Within ML-r2SCAN + spin-orbit coupling, Cs4 Li4 Se3 Te1 (R-3, #148) is found to have a conduction-band spin-splitting coefficient α of 0.0000 eV Å.
Within ML-r2SCAN + spin-orbit coupling, CdC2O2N2H6Cl2 (P-1, #2) is found to have a conduction-band spin-splitting coefficient α of 0.0000 eV Å.